According to ML-r2SCAN, the hafnium nitride Hf4N3 in No. 65 has an electrical resistivity at 300 K of 30.5 uOhm cm.